Machine-learning estimates, not calculations

When Lu replacing Hf paired with an interstitial N atom in monoclinic hafnium oxide is calculated with ML-estimated HSE (remark: shallow levels aren't counted), the donor level (+1/0) above E_v is 2.24 eV.